Estimated by a model fitted to DFT

Compound, Space group, System, Method, Binding energy Eb (energy cost of separating the pair) for P_{O}^{3+} + H_{i}^{+} → (P_{O}–H_{i})^{4+} [eV]
monoclinic HfO2, P21/c, P on O's site next to interstitial H, ML-estimated HSE06, -0.05